Surrogate-model predictions

Calculations on Ga on Ge's site next to interstitial vanadium (V, which isn't a vacancy) in rutile GeO2 (P42/mnm) with ML-HSE06 yield a binding energy of the complex (neutral pair from neutral constituents, positive if bound) of 3.92 eV.

With estimated HSE06, we obtain for a nearest-neighbor pair of phosphorus replacing a magnesium atom and aluminum replacing a magnesium atom in rock-salt MgO a pair binding energy (Al_Mg(+1) + P_Mg(-2) → Al_Mg–P_Mg(-1)) of 1.34 eV.

Calculations on S in place of one O atom beside substitutional P on the O sublattice in α-quartz SiO2 with ML-predicted HSE06 yield a binding energy (positive if they attract) (P_O(-1) + S_O(0) → P_O–S_O(-1)) of 0.55 eV.

Calculations on the Zr_Sn substitutional defect with La substituting for Sn as its nearest neighbour in litharge-type SnO with surrogate HSE06 yield a charge-conserving binding energy for La_Sn(+1) + Zr_Sn(0) → La_Sn–Zr_Sn(+1) of 0.08 eV.

Calculations on a Sn_Ge substitution beside F replacing a Ge atom in zinc-blende SiGe (F-43m) (an ordered alloy) with ML-HSE06 yield a binding energy in the neutral charge state of 0.49 eV.

Calculations on the nearest-neighbour pair of As on the Ge sublattice and Zn substituting for Ge in germanium with estimated HSE06 yield a binding energy at E_F = mid-gap of 0.87 eV.

With surrogate HSE06, we obtain for the Al_Ga-Ga_O complex in InGaZnO4 (P2/m) (an ordered alloy) a binding energy, neutral complex from neutral partners of 0.07 eV.

With estimated HSE06, we obtain for Ti on the Zn site next to a V_Te vacancy in zinc-blende ZnTe a binding energy (positive if they attract) (Ti_Zn(-1) + v_Te(0) → Ti_Zn–v_Te(-1)) of 0.6 eV.

With estimated HSE06, we obtain for the 1NN complex of S substituting for O with a single Al atom replacing Zr in monoclinic ZrO2 a complex binding energy for total charge -1 of 1.24 eV.

Calculations on a single N vacancy next to one Hf atom in place of a host Si atom in β-Si3N4 with surrogate HSE06 yield a binding energy (positive if they attract) (Hf_Si(0) + v_N(+3) → Hf_Si–v_N(+3)) of 1.05 eV.

Calculations on S substituting for O paired with a single Li atom replacing Hf at nearest-neighbour distance in baddeleyite-type HfO2 with surrogate HSE06 yield an energy released by the reaction Li_Hf(-3) + S_O(+2) → Li_Hf–S_O(-1) of 3.16 eV.

With ML-HSE06, we obtain for a complex of Sc at a Ga site and a Li interstitial in zinc-blende GaAs a binding energy for E_F pinned at the conduction band's bottom of 0.07 eV.

With surrogate HSE06, we obtain for a nearest-neighbor pair of a F interstitial and a La_Si substitution in 4H-SiC (P63mc) a complex binding energy, La_Si(-1) + F_i(-1) → La_Si–F_i(-2) of 0.3 eV.

With estimated HSE06, we obtain for a complex of a sodium atom at an interstitial site and interstitial sodium in monoclinic Ga2O3 a binding energy of the complex formed via Na_i(+1) + Na_i(+1) → Na_i–Na_i(+2) of -0.21 eV.

With ML-estimated HSE06, we obtain for interstitial Fe next to interstitial H in wurtzite GaN (P63mc) a defect-pair binding energy for Fe_i(0) + H_i(+1) → Fe_i–H_i(+1) of 0.79 eV.

With ML-HSE06, we obtain for an extra, interstitial C atom paired with a F interstitial in diamond a stabilization energy of the pair in C_i(0) + F_i(-1) → C_i–F_i(-1) of 1.61 eV.